Learned estimates of DFT results for materials that may not exist:

1. Al/Ti-doped ZrO2 glass (9 cation % Al and 3 cation % Ti): ML-r2SCAN (remark: a learned potential made the glass) static dielectric constant 22.8
2. F2IrPd3Ga4 (space group #115): ML-r2SCAN plasma frequency 4.40 eV
3. TiMg3BaN4 (space group #8), nitrogen antisite on the titanium site: ML-r2SCAN with HSE06 band edges (remark: further charges may be stable) transition level above valence band (+1/0) 1.46 eV
4. SrTiO3 (strontium titanate) (space group #62), niobium at the titanium position: ML-r2SCAN+rVV10 with HSE06 band edges (remark: further charges may be stable) transition level above valence band (+1/0) 3.56 eV
5. Ho2LuSc2BiO9 (space group Cc): ML-HSE06 electronic permittivity 4.38
6. Ni3La2Sb4 (space group #115): ML-r2SCAN formation energy -0.78 eV/atom
7. hexagonal CdSe(10-10)/cubic LiH(100) interface: ML-r2SCAN+rVV10 with HSE06 band edges valence offset (film less substrate) 0.35 eV
8. Nd2SiGeSe5S2 (space group #29): ML-HSE06 electronic permittivity 6.75